| Formula | Method | Remark | Young's modulus [GPa] |
|---|---|---|---|
| amorphous Ga41In31Mg22Zn6 oxide | ML-r²SCAN+rVV10 | a learned potential made the glass | 112 |